Estimates for ideal, clean interfaces

tetragonal ZnGeP2 (101)/monoclinic Al2O3 (100) / ML-estimated r2SCAN+rVV10 / ideal work of separation (W_sep) 0.35 J/m²
Pb(111) on RhSi(110) (FeSi structure) / ML-estimated r2SCAN+rVV10 (remark: this method has passed no lab check, and failed one on pairs that react) / separation work 1.34 J/m²